(31̄2̄1)-oriented CoPo₆O₁₃ surface (#148) by ML-r2SCAN -> ionisation energy 4.60 eV
(101̄1)-oriented benitoite-type KCdP₃O₉ surface by ML-r2SCAN -> ionisation energy 6.26 eV